Machine-learning estimates, not calculations

[estimated HSE06] MgO (magnesium oxide), substitutional nitrogen on the oxygen site adjacent to substitutional strontium on the magnesium site (remark: shallow levels aren't counted): (0/1-) charge transition level below the CBM = 3.85 eV